HfSc4Ga3Sn3Ir (space group P3m1) was studied in ML-r²SCAN, where its intraband plasma frequency equals 1.6 eV. Mg2Pd3Sb2 (space group C2/m) was studied in ML-r²SCAN, where its intraband plasma frequency equals 4.4 eV. Co₂Cu₃Li₃RhSb₃ (space group P4mm, no. 99) was studied in ML-r²SCAN, where its intraband plasma frequency equals 3.5 eV. ordered Mg₀.₅Zn₀.₅Ru₄ (space group P2/m, no. 10) was studied in ML-r²SCAN, where its intraband plasma frequency equals 4.4 eV. Sb₄U₃ (space group P4/nmm, no. 129) was studied in ML-r²SCAN, where its intraband plasma frequency equals 2.6 eV. CNbScSn (space group P3̄m1, no. 164) was studied in ML-r²SCAN, where its intraband plasma frequency equals 4.0 eV. Within ML-r²SCAN, B₂Ir₃Sc (space group R3, no. 146) is found to have an intraband plasma frequency of 1.8 eV. CaN₃SiTi₄ (space group Pmma, no. 51) was studied in ML-r2SCAN, from the Fermi surface, where its mean plasma frequency equals 2.7 eV. CePdZn₆ (space group P4/mmm, no. 123) was studied in ML-r²SCAN, where its intraband plasma frequency equals 4.3 eV. Within ML-r²SCAN, Nb₁₂RuSn₃ (space group Pmmm, no. 47) is found to have an intraband plasma frequency of 2.4 eV. Within ML-r²SCAN, Ag5As7 (space group Pmm2) is found to have an intraband plasma frequency of 4.1 eV. Within ML-r²SCAN, Sr2Li4CaSn3Rh6 (space group I-4m2) is found to have an intraband plasma frequency of 3.1 eV. Within ML-r²SCAN, BaZn (space group P1̄, no. 2) is found to have an intraband plasma frequency of 2.2 eV. In₄MgNi₂Sc (space group Amm2, no. 38) was studied in ML-r²SCAN, where its intraband plasma frequency equals 4.2 eV. BaMo₃O (space group Cmmm, no. 65) was studied in ML-r2SCAN+rVV10, where its intraband plasma frequency equals 3.9 eV. Ni₅Si₃Y₂ (space group Ibam, no. 72) was studied in ML-r²SCAN, where its intraband plasma frequency equals 2.7 eV. Mg₃Pd₇ (space group P6̄m2, no. 187) was studied in ML-r²SCAN, where its intraband plasma frequency equals 4.3 eV. Within ML-r²SCAN, GaHfIr (space group P6̄2m, no. 189) is found to have an intraband plasma frequency of 3.3 eV. Within ML-r²SCAN, Ru₂Si₃ (space group P6₃/mmc, no. 194) is found to have a r2SCAN plasma frequency of 5.0 eV. C₂SiTa₃ (space group P6₃/mmc, no. 194) was studied in ML-r²SCAN, where its intraband plasma frequency equals 4.8 eV. CLiS₂V₂ (space group P3̄m1, no. 164) was studied in ML-r²SCAN, where its intraband plasma frequency equals 2.3 eV. Bi₂Ga₅Si₂ (space group Ccce, no. 68) was studied in ML-r²SCAN, where its intraband plasma frequency equals 5.0 eV. Within ML-r2SCAN+rVV10, from the Fermi surface, Ba₂Se₄Ta (space group Cmce, no. 64) is found to have a mean plasma frequency of 2.0 eV. Within ML-r2SCAN+rVV10, CLa₆P₂Se₃ (space group C2/m, no. 12) is found to have an intraband plasma frequency of 3.3 eV. Within ML-r²SCAN, Hf₂Sb₃Sn (space group P4̄m2, no. 115) is found to have an intraband plasma frequency of 3.7 eV. LiS₅Sn₄ (space group I4/m, no. 87) was studied in ML-r²SCAN, where its intraband plasma frequency equals 3.1 eV. InNi₆Sc (space group P4/mmm, no. 123) was studied in ML-r²SCAN, where its intraband plasma frequency equals 3.5 eV. Within ML-r2SCAN, from the Fermi surface, Y4InN3 (space group Cmcm) is found to have a mean plasma frequency of 3.2 eV. LaPdFAl (space group R3m) was studied in ML-r²SCAN, where its intraband plasma frequency equals 3.8 eV. Within ML-r²SCAN, Co₂NiV (space group P4/mmm, no. 123) is found to have an intraband plasma frequency of 3.5 eV. AgAu₂Ba₈Pd (space group P2/m, no. 10) was studied in ML-r²SCAN, where its intraband plasma frequency equals 1.9 eV. NiPdSn₂ (space group P3̄m1, no. 164) was studied in ML-r²SCAN, where its intraband plasma frequency equals 6.9 eV.